Estimates, from a fitted model

# ML-estimated thermal conductivity [W/m·K]; ML-estimated heat of formation [eV/atom]
ordered Mn$_2$Sn$_{0.75}$Si$_{0.25}$ = 5.4, -0.12
Tb$_{1.98}$Ni$_{0.02}$O$_3$ = 5.9, -3.84
TiPdSb = 3.09, -0.64
CaMn$_{0.9}$Zn$_{0.1}$O$_3$ = 2.77, -2.55
Sc$_{0.25}$Fe$_{0.75}$Br$_3$ = 1.20, -1.01
BiSb = 10.5, -0.03
Na$_2$Ir$_{0.82}$Ru$_{0.18}$O$_3$ = 3.23, -1.45
Cr0.75In0.25AgS2 = 0.496, -0.62